Calculated results with some random noise added

When Va(Sc)-mediated Ca(Sc) diffusion in scandium oxide (space group Ia-3) (bixbyite, 4- charge state) is calculated with approximate DFT-r2SCAN (remark: The guest and the vacancy have formal charges of one sign, so they may repel, and be kept together only by the definition), the Em (3D) is 2.82 eV.
We ran approximate DFT-HSE06 on a complex of a Sn substitutional on Zn and a Cl substitutional on O in wurtzite zinc oxide (space group P63mc) and found that its pairing energy (Cl(O)^• + Sn(Zn)^•• → (Cl(O)–Sn(Zn))^•••, positive if bound) is -1.42 eV.
We ran approximate DFT-HSE06 on a complex of interstitial H and a vacant Mg site in rock-salt magnesium oxide and found that its pairing energy (Va(Mg)′′ + H(i)^• → (Va(Mg)–H(i))′, positive if bound) is 2.72 eV.
We ran approximate DFT-HSE06 on a complex of a vacant Hf site and a W substitutional on Hf in monoclinic hafnium oxide (remark: the host may rearrange around W_Hf–v_Hf(0); W_Hf–v_Hf can rearrange into a lower defect; the host may rearrange around v_Hf(0)) and found that its pairing energy (neutral defects, positive if bound) is 3.14 eV.
When a complex of a vacant O site and an Y substitutional on Hf in hafnon (hafnium silicate) is calculated with approximate DFT-HSE06, the (-1/-2) double acceptor level above the valence band is 6.77 eV.
We ran approximate DFT-HSE06 on a complex of Sb at a substitutional site and P at a substitutional site in silicon-I and found that its pairing energy (neutral defects, positive if bound) is 0.58 eV.
We ran approximate DFT-r2SCAN on Va(In)-mediated Ge(In) diffusion in indium phosphide (space group F-43m) (zinc-blende, 2- charge state) and found that its Em (3D) is 3.15 eV.
When a complex of N at a substitutional site and Ga at a substitutional site in alpha-germanium is calculated with approximate DFT-HSE06, the pairing energy (Ga(Ge)′ + N(Ge)^• → (Ga(Ge)–N(Ge))^×, positive if bound) is 0.59 eV.
When a complex of interstitial F and interstitial F in bixbyite indium oxide is calculated with approximate DFT-HSE06 (remark: F_i–F_i can rearrange into a lower defect; F_i can rearrange into a lower defect), the pairing energy (EF at midgap, positive if bound) is 0.01 eV.
We ran approximate DFT-HSE06 on a complex of a N self-interstitial and an O substitutional on N in wurtzite gallium nitride (remark: the host may rearrange around O_N–N_i(+1)) and found that its (+1/0) donor level above the valence band is 1.9 eV.
We ran approximate DFT-HSE06 on a complex of a Ta substitutional on Hf and a La substitutional on Zr in HZO (space group Pc) (an ordered alloy) (remark: some electrons of La_Zr–Ta_Hf(-4) may be the host's own) and found that its (-1/-4) transition level above the valence band is 5.31 eV.
When C on Al's site next to Mg on Al's site in α-Al2O3 (space group R-3c) is calculated with approximate DFT-HSE06, the pairing energy (C(Al)^× + Mg(Al)′ → (C(Al)–Mg(Al))′, positive if bound) is 0.6 eV.